# Approximate values from a learned model (not simulated directly)

Task: estimate the ML-r2SCAN+rVV10 result for monolayer GeS on In(101).
Answer: rigid work of separation 0.49 J m⁻²

Task: estimate the ML-r2SCAN with hybrid band edges result for an a-La<sub>0.9</sub>Sc<sub>0.1</sub>O<sub>1.09</sub>N<sub>0.27</sub>/GaN gate stack (remark: a learned potential made the glass; this method failed a lab check).
Answer: conduction band offset (CBO, the insulator minus the semiconductor) 0.90 eV

Task: estimate the ML-r2SCAN+rVV10 with HSE06 band edges result for As on Si's site in Cu2CdSiTe2Se2 (Fmm2) (remark: further charges may be stable).
Answer: (+1/0) defect level above the top of the valence band 0.61 eV

Q: What does ML-r2SCAN with HSE06 band edges give for K<sub>O</sub> in Li<sub>3</sub>GaRh<sub>2</sub>O<sub>6</sub> (#12) (in the growth that favours it most) (remark: further charges may be stable)?
A: The defect formation enthalpy with the Fermi energy at midgap is 5.27 eV.

Q: What does ML-r²SCAN give for the (121) surface of Ta4C5 (I4/m)?
A: The γ<sub>surf</sub> is 1.59 J m⁻².

Q: What does ML-r2SCAN+rVV10 with HSE06 band edges give for H<sub>i</sub> in Zn<sub>2</sub>TeSe (#160) (in the growth that favours it most) (remark: further charges may be stable)?
A: The defect formation enthalpy with the Fermi energy at midgap is 2.03 eV.

Q: What does ML-r²SCAN give for the (20-1) facet of SnH<sub>4</sub> (#15)?
A: The E<sub>vac</sub> − E<sub>VBM</sub> is 7.77 eV.

Task: estimate the ML-HSE result for Co on Cu's site in Cu2Ga2Se3S (C2) (remark: further charges may be stable).
Answer: (+1/0) defect level above the top of the valence band 0.98 eV

Q: What does ML-r2SCAN+rVV10 give for amorphous Hf74Nb14Al6Ni6 oxide (remark: a learned potential made the glass)?
A: The mass density is 8.34 g/cm3.

Q: What does ML-r2SCAN+rVV10 with HSE06 band edges give for P63mc MgTe(11-20) on Cmc21 Al4CO4(010)?
A: The VBO (film relative to the substrate) is 2.03 eV.

Task: estimate the ML-r²SCAN result for amorphous Si83Sr17 oxide (remark: a learned potential made the glass).
Answer: ΔE<sub>f</sub> -2.99 eV per atom

Q: What does ML-r2SCAN+rVV10 give for non-crystalline TaAlON (19.5 at.% Ta, 15.9 at.% Al, 48.4 at.% O and 16.1 at.% N) (remark: a learned potential made the glass)?
A: The Young modulus is 138 GPa.

Q: What does ML-r²SCAN give for the (100) facet of Cs<sub>2</sub>Ag<sub>2</sub>SnO<sub>4</sub> (#2)?
A: The γ<sub>surf</sub> is 0.26 J m⁻².

Q: What does ML-r²SCAN give for Na<sub>3</sub>Ga<sub>5</sub>O<sub>12</sub> (#162)?
A: The optical dielectric constant is 2.92.

Q: What does ML-r²SCAN give for V<sub>Sb</sub><sup>0</sup> in BaLaZr<sub>2</sub>SbO<sub>5</sub> (#129) (Sb-rich)?
A: The E<sub>f</sub> is 2.45 eV.

Q: What does ML-r2SCAN+rVV10 give for Cu(001)/TiO2-terminated BaTiO<sub>3</sub>(001) (cubic perovskite structure) (remark: this method failed a lab check)?
A: The reversible work per unit area to separate the interface into two free surfaces is 1.39 J m⁻².